Estimates, from a fitted model

K3LaCl6 (space group Fm-3m)    ML-estimated melting point T_m    990 K

Al2Pb    ML-estimated melting point T_m    720 K